Values estimated by a neural network for real and hypothetical materials (not first-principles results).

When Ag6 Al3 Cu3 Gd7 Pt3 (C2/c) is calculated with ML-r²SCAN, the energy of formation is -0.6 eV per atom. We ran ML-r²SCAN on the Al1 Pd2 Zn1(102) surface (P4/mmm) and found that its adsorption energy of H2O by r2SCAN is -0.6 eV.